Estimates from a network trained on simulations for known or invented materials (not simulated directly).

ML-r2SCAN predicts that rhombohedral SrCaPH (R-3m, No. 166) has a DOS effective mass md* of the conduction band of 2.48 m₀. ML-r2SCAN predicts that Ac2O2(SiN2) (Fmm2) has a DOS effective mass md* of the conduction band of 0.54 m₀. ML-r²SCAN+U predicts that rhombohedral PBa2ScO6 (R3, No. 146) has a DOS effective mass md* of the conduction band of 1.81 m₀. ML-r2SCAN predicts that trigonal RbTlZrF6 (P312, No. 149) has a DOS effective mass md* of the conduction band of 1.56 m₀.